formula & space group & functional & B0 [GPa] \\
\hline
CuYCsTe₃ & Cmcm & ML-r²SCAN & 21.4 \\
Cs₅AlSrGe₂ & P4/mmm & ML-r²SCAN & 10.0 \\